Properties predicted by machine learning for known or invented materials:

Crystal, Symmetry, System, Functional, VBM depth below vacuum [eV]
FeGaCa2Te5 (1 3 0), "Pnma, #62", -, ML-DFT-r2SCAN, 5.01
AlVB2O6 (0001), "R-3, #148", -, ML-DFT-r2SCAN, 4.80
C19H15N3O2 (0 0 1), "P-1, #2", -, ML-DFT-r2SCAN, 5.19
vanadyl arsenate (0 0 1), "P4/n, #85", -, ML-DFT-r2SCAN, 8.88
Cs10Au3Zn4GeNi2As10 (1 0 -1), "C2, #5", -, ML-DFT-r2SCAN, 2.15
CdZn2BeTe4, Pmc21, (021) surface, ML-DFT-r2SCAN, 5.49
TiCu2S3 (2 0 -1), "C2/m, #12", -, ML-DFT-r2SCAN, 5.38
In2S3, Cmc21, (110) surface, ML-r2SCAN+rVV10, 6.62
AgRuS2O8 (0 0 1), "C2/m, #12", -, ML-DFT-r2SCAN, 4.92
GaKMnS4 (1 0 0), "Pnma, #62", -, ML-DFT-r2SCAN, 4.93
cobalt orthogermanate (01-15), "R-3m, #166", -, ML-r2SCAN+U, 5.66
ZnGe2O5 (1 1 0), "Cmcm, #63", -, ML-DFT-r2SCAN, 7.03
Tc2Ba3O7 (2 1 1), "I4/mmm, #139", -, ML-DFT-r2SCAN, 2.87
ZrO2, P42/n, (001) surface, ML-DFT-r2SCAN, 7.61
HCrP2O7, C2, (110) surface, ML-r2SCAN+U, 7.40
YLa3S6 (0 1 2), "P21/m, #11", -, ML-r2SCAN+rVV10, 5.89
magnesium orthostannate (1 0 1), "Pnma, #62", -, ML-DFT-r2SCAN, 6.19
GaInZn2S4 (1 0 0), "I-4, #82", -, ML-DFT-r2SCAN, 5.66
Mo2SrO7 (0 1 0), "C2/c, #15", -, ML-DFT-r2SCAN, 8.04
InRbKCs3Br7 (0 0 1), "P-1, #2", -, ML-r2SCAN+rVV10, 4.38
YFO (11-20), "P63cm, #185", -, ML-r2SCAN+rVV10, 5.16
HgCs2SiSe4 (1 1 1), "Fddd, #70", -, ML-r2SCAN+rVV10, 4.31
CdSeS2, P-421m, (100) surface, ML-r2SCAN+rVV10, 5.79
ScNH3Br3 (1 0 1), "P-1, #2", -, ML-DFT-r2SCAN, 7.05
strontium scandate (0001), "R-3m, #166", -, ML-DFT-r2SCAN, 5.64
TlMnBa2Sb4F13 (0 1 1), "Pm, #6", -, ML-r2SCAN+rVV10, 5.02
AlHgCaNaS4 (1 0 0), "Pc, #7", -, ML-DFT-r2SCAN, 5.90
AgCoMo2O8, P2/c, (011) surface, ML-DFT-r2SCAN, 6.67
NaRaAsO4 (1 1 2), "Cmcm, #63", -, ML-DFT-r2SCAN, 5.80
HfAs2S2 (02-27), "R-3m, #166", -, ML-r2SCAN+rVV10, 5.34
Al(TeO3)F, P21/c, (10-1) surface, ML-r2SCAN+D4, 7.02
bismuth oxyselenide (10-14), "P-3m1, #164", -, ML-r2SCAN+rVV10, 4.97